Calculated results with some random noise added

Task: estimate the approximate HSE06 result for Al on In's site next to Hf on In's site in bixbyite In2O3.
Answer: neutral complex dissociation energy 0.04 eV

Q: What does approximate HSE06 give for the first-neighbour pair formed by the P-on-Si substitution and interstitial H in 3C-SiC?
A: The stabilization energy of the pair in P_Si(+1) + H_i(+1) → P_Si–H_i(+2) is -0.49 eV.

Q: What does approximate HSE06 give for the first-neighbour pair formed by H at an interstitial site and a single Zr atom replacing Sc in bixbyite Sc2O3?
A: The pair binding energy at total charge -2 is -0.37 eV.

Q: What does approximate HSE06 give for the As_Ga-Ga_As pair in zinc-blende GaAs?
A: The stabilization energy of the pair in As_Ga(+1) + Ga_As(-1) → As_Ga–Ga_As(0) is 2.33 eV.